These calculated values have been blurred a little, so none is exact

approximate HSE06 run on wurtzite GaN, Sc substituting for Ga in the first coordination shell of the In_Ga substitutional defect finished: E_B (neutral) = 0.32 eV